trigonal Cd₅TeS₄ (112̄0) surface (space group #156), from the bulk band edges; ML-r2SCAN+rVV10; E_vac − E_VBM: 5.13 eV
a-(HfO₂)₀.₇₉₆(Ta₂O₅)₀.₁₀₅(BaO)₀.₀₉₉; ML-r2SCAN+rVV10 (remark: a learned potential made the glass); E_form: -3.58 eV per atom
TiN(100)–1L-SnS interface; ML-r2SCAN+rVV10 with HSE06 band edges (remark: this method failed a lab check); Schottky barrier Φn: 0.27 eV
trigonal CdBeTe₂ (space group #156); ML-HSE06; estimated VBM–CBM gap: 2.15 eV